Machine-learning estimates, not calculations

Compound, Space group, Case, Theory, Remark, Result
α-Al2O3, -, Se replacing an O atom paired with interstitial O, ML-HSE06, -, binding energy for E_F pinned at mid-gap 0.74 eV
sinoite (Si2N2O), -, Cu_i-Na_i complex, estimated HSE06, -, binding energy of the pair in charge state 0 1.64 eV
α-quartz SiO2, -, Cu_i-K_i complex, ML-predicted HSE06, shallow levels aren't counted, location of ε(0/-2) above the valence band edge 7.54 eV
2H-MoS2, P63/mmc, Mn_Mo-Mo_i complex, ML-HSE06, -, equilibrium binding energy at mid-gap 1.38 eV
cubic CeO2, -, Fe substituting for Ce with Sr at a site normally held by Ce as its nearest neighbour, estimated HSE06, shallow levels aren't counted, 0/-1 charge-state transition energy above the VBM 0.98 eV
zinc-blende GaAs, F-43m, O_As-Sr_Ga pair, ML-predicted HSE06, -, binding energy of the pair in charge state -2 1.14 eV
"crystalline InGaZnO4, with Ga and Zn ordered in rows", -, Sn on In's site next to Te on O's site, estimated HSE06, -, pair binding energy at total charge +5 -1.42 eV
wurtzite AlN, P63mc, Mn_Al substitutional defect and substitutional Mn on the Al site on neighbouring sites, ML-estimated HSE06, -, energy released by the reaction Mn_Al(0) + Mn_Al(0) → Mn_Al–Mn_Al(0) 0.52 eV
4H-SiC, P63mc, "nearest-neighbor pair of an extra, interstitial N atom and B in place of one Si atom", surrogate HSE06, -, neutral-state association energy 2.94 eV
A-La2O3, -, Ca on La's site next to Mo on La's site, ML-HSE06, -, binding energy for Ca_La(-1) + Mo_La(-2) → Ca_La–Mo_La(-3) -0.1 eV
quartz-type GeO2, -, Li at an interstitial site adjacent to Ga at a site normally held by Ge, ML-HSE06, -, binding energy when E_F lies at mid-gap 1.06 eV
tetragonal SrTiO3, -, Lu-on-Ti substitution as a nearest neighbour of As substituting for Sr, ML-predicted HSE06, -, binding energy in the neutral charge state 2.7 eV